amorphous SiO₂–ZnO–B₂O₃ (75.4 mol% SiO₂, 19.9 mol% ZnO, 4.7 mol% B₂O₃) | ML-r2SCAN+rVV10 (remark: a learned potential made the glass) | density (d) 2.59 g cm⁻³
amorphous Te₇₆Se₁₆As₈ | ML-r2SCAN+rVV10 (remark: a learned potential made the glass) | density (d) 5.50 g cm⁻³
amorphous Se₃₆Te₂₈Ge₂₅S₁₁ | ML-r2SCAN+rVV10 (remark: a learned potential made the glass) | density (d) 4.45 g cm⁻³
amorphous Si70Ge23Se7 | ML-r2SCAN+rVV10 (remark: a learned potential made the glass) | density (d) 3.87 g cm⁻³
amorphous Ta₂O₅–Bi₂O₃ (54 mol% Ta₂O₅, 46 mol% Bi₂O₃) | ML-r2SCAN+rVV10 (remark: a learned potential made the glass) | density (d) 8.30 g cm⁻³
amorphous HfO₂–ZrO₂–Al₂O₃ (47.5 mol% HfO₂, 39.5 mol% ZrO₂, 13 mol% Al₂O₃) | ML-r2SCAN+rVV10 (remark: a learned potential made the glass) | density (d) 6.88 g cm⁻³
amorphous Zr41Sb36Ga23 oxide | ML-r2SCAN+rVV10 (remark: a learned potential made the glass) | density (d) 5.51 g cm⁻³
amorphous S₅₀P₂₉Se₂₁ | ML-r2SCAN+rVV10 (remark: a learned potential made the glass) | density (d) 2.66 g cm⁻³
amorphous S₄₆Ge₄₀Se₁₄ | ML-r2SCAN+rVV10 (remark: a learned potential made the glass) | density (d) 3.50 g cm⁻³
amorphous Te₅₁S₂₉W₁₃Zr₇ | ML-r2SCAN+rVV10 (remark: a learned potential made the glass) | density (d) 5.37 g cm⁻³
amorphous Si₀.₈₃B₀.₁₇O₀.₇₇N₀.₇₇ | ML-r2SCAN+rVV10 (remark: a learned potential made the glass) | density (d) 2.58 g cm⁻³
amorphous Sn63Al32Ge5 oxide | ML-r2SCAN+rVV10 (remark: a learned potential made the glass) | density (d) 5.68 g cm⁻³
amorphous Se₃₄Te₃₃Ga₃₃ | ML-r2SCAN+rVV10 (remark: a learned potential made the glass) | density (d) 5.06 g cm⁻³
amorphous Zr48La41Ti11 oxide | ML-r2SCAN+rVV10 (remark: a learned potential made the glass) | density (d) 5.68 g cm⁻³
amorphous Ge40Sb25Sr35 | ML-r2SCAN+rVV10 (remark: a learned potential made the glass) | density (d) 4.94 g cm⁻³
amorphous SnO₂-SiO₂ (molar ratio 92:8) | ML-r2SCAN+rVV10 (remark: a learned potential made the glass) | density (d) 6.23 g cm⁻³
amorphous As68Zr22Ni10 oxide | ML-r2SCAN+rVV10 (remark: a learned potential made the glass) | density (d) 4.34 g cm⁻³
amorphous Zn72W18Si10 oxide | ML-r2SCAN+rVV10 (remark: a learned potential made the glass) | density (d) 5.63 g cm⁻³
amorphous Se₅₉As₂₆Hf₁₅ | ML-r2SCAN+rVV10 (remark: a learned potential made the glass) | density (d) 5.52 g cm⁻³
amorphous Cu59Al41 oxide | ML-r2SCAN+rVV10 (remark: a learned potential made the glass) | density (d) 4.41 g cm⁻³
amorphous P₅₃Se₃₃Ge₁₁Te₃ | ML-r2SCAN+rVV10 (remark: a learned potential made the glass) | density (d) 3.55 g cm⁻³
amorphous Fe₇₉Zr₁₂Ba₉ | ML-DFT-r2SCAN (remark: a learned potential made the glass) | density (d) 6.76 g cm⁻³
amorphous Co₄₉Fe₃₀Y₂₁ | ML-DFT-r2SCAN (remark: a learned potential made the glass) | density (d) 6.98 g cm⁻³
amorphous ZnO-Ga₂O₃ (molar ratio 95.8:4.2) | ML-r2SCAN+rVV10 (remark: a learned potential made the glass) | density (d) 5.46 g cm⁻³